ML estimates (not first-principles results):

Calculations on amorphous SiO2/HfO2 with an oxide layer of 75% Be and 25% Ce with ML-r2SCAN meta-GGA (remark: a learned potential made the glass; this method failed a lab check; the HfO2 is largely crystalline) yield a threshold voltage shift ΔVth of -0.15 V.

Calculations on KHoO2 (P-1, triclinic) with ML-r2SCAN meta-GGA yield a static k value of 13.

Calculations on Zr15PoO32 (P1) with ML-r2SCAN meta-GGA yield a predicted energy band gap of 3.4 eV.

With ML-r2SCAN meta-GGA, we obtain for the LiYC4(2 0 1) surface (Cmmm, orthorhombic) a vacuum work function of 3.1 eV.

With ML-r²SCAN+rVV10 with HSE06 band edges, we obtain for N on Se's site in Rb2Pd3Se4 (Fddd) (remark: further charges may be stable) a (+/0) CTL above the VBM of 0.0 eV.

With ML-r2SCAN meta-GGA, we obtain for 4H-SiC(000-1) with a Ta3B4 overlayer an interfacial energy of 2.2 J/m2.

Calculations on W substituting for Ta in HoTaO4 (C2/c, monoclinic) with ML-HSE06 hybrid DFT (remark: further charges may be stable; 4f levels left out) yield a (+/0) CTL above the VBM of 3.8 eV.

Calculations on HfCu3Se2O8F2 (P-1, triclinic) with ML-r2SCAN meta-GGA yield an effective hole mass of 10 m0.

Calculations on MgCu3Au12 (P4/mmm) with ML-r2SCAN meta-GGA yield a predicted energy band gap of 0.0 eV.

Calculations on As2WO5 (Cmc21, orthorhombic) with ML-DD-RSH-CAM with spin-orbit coupling yield a predicted energy band gap of 2.6 eV.

With ML-r2SCAN meta-GGA, we obtain for Mg2ZrNi9 (R-3m, rhombohedral) a formation energy from the elements of -0.2 eV/atom.

With ML-r2SCAN meta-GGA, we obtain for a neutral O vacancy in C20H16N2O (P-1) (O-rich) a defect formation enthalpy ΔHf of 3.3 eV.

With ML-HSE06+SOC, we obtain for a Ge/Zn0.375Cd0.625S0.4375Se0.5625 heterostructure grown on Al0.625Ga0.375As(110) (remark: this method failed a lab check) a band offset VBM(Ge) − VBM(Zn0.375Cd0.625S0.4375Se0.5625) of 1.6 eV.

With ML-r²SCAN+rVV10, we obtain for cubic Ir(111)/rhombohedral InSe(0001) (remark: this method failed a lab check) a W_sep of 0.9 J/m2.

Calculations on Sn6TbFe(BO3)6 (P-1, triclinic) with ML-r²SCAN+U and HSE06 yield a clamped-ion dielectric permittivity ε(∞) of 4.0.

Calculations on Mn2(VO4)Cl (Ama2, orthorhombic) with ML-r2SCAN meta-GGA yield a clamped-ion dielectric permittivity ε(∞) of 4.3.

Calculations on the a-SiO2/a-HfO2 interface with Rb–Dy oxide interlayer (cation ratio 75:25) with ML-r2SCAN meta-GGA (remark: a learned potential made the glass; this method failed a lab check; the HfO2 is largely crystalline) yield a threshold voltage shift ΔVth of -1.72 V.

Calculations on La5In5Ir3Rh2 (P-62m, hexagonal) with ML-r2SCAN meta-GGA yield a resistivity ρ at 300 K of 90 micro-ohm cm.

With ML-r2SCAN meta-GGA, we obtain for the SnMo3O3(10-10) surface (P63/m, hexagonal) a H adsorption energy (r2SCAN) of -0.5 eV.

Calculations on CsV5Ta4Nb2Te18 (Pmmm, orthorhombic) with ML-r2SCAN meta-GGA yield a compression modulus of 26 GPa.

Calculations on Ca2MnTe3 (P1, triclinic) with ML-r²SCAN+rVV10 yield a CBM effective mass of 0.9 m0.

Calculations on a-(SiO2)0.96(SrO)0.04 with ML-r²SCAN+rVV10 (remark: a learned potential made the glass) yield a Young's modulus of elasticity of 68 GPa.

Calculations on a KSbO3/Ba0.5Pb0.5TiO3 heterostructure grown on BaSnO3(001) with an ML model of a dielectric-dependent hybrid+SOC (remark: this method failed a lab check) yield a band offset CBM(Ba0.5Pb0.5TiO3) − CBM(KSbO3) of 2.1 eV.

With ML-r2SCAN meta-GGA, we obtain for Sr2AuGa (P4/mmm, tetragonal) a formation energy from the elements of -0.6 eV/atom.

Calculations on a cubic BaSnO3(100)/monoclinic Lu2SiO5(10-1) junction with ML-r²SCAN+rVV10 with HSE06 band edges yield a band offset VBM(BaSnO3) − VBM(Lu2SiO5) of 0.3 eV.

With ML-r2SCAN meta-GGA, we obtain for the HfSiO4/AlPb interface (remark: a learned potential made the glass) an unrelaxed work of adhesion of 0.5 J/m2.

With ML-GGA-PBEsol, we obtain for ZrIrPd2 (P4/mmm, tetragonal) a predicted energy band gap of 0.0 eV.

Calculations on Cu2GeS3 (Fdd2, orthorhombic) with ML-r2SCAN meta-GGA yield a compression modulus of 82 GPa.

With ML-r2SCAN meta-GGA, we obtain for MnRh4Zn3 (Pmmm, orthorhombic) a resistivity ρ at 300 K of 14 micro-ohm cm.

With ML-r2SCAN meta-GGA, we obtain for Sr in Ag at 450 K a grain-boundary segregation free energy ΔG_seg of -1.0 eV.

Calculations on bilayer MoNiSO6 with ML-r²SCAN+rVV10 (remark: this method failed a lab check) yield a work of separation W_sep of 0.42 J/m2.

With ML-r²SCAN+rVV10, we obtain for CuInSiS4 (I-4, tetragonal) a predicted energy band gap of 1.8 eV.